Estimated by a model fitted to DFT

Within surrogate HSE06, the In-on-Sn substitution next to substitutional Mg on the Sn site in rutile SnO2 (remark: shallow levels aren't counted) is found to have a thermodynamic -2/-3 level above the valence band of 1.96 eV.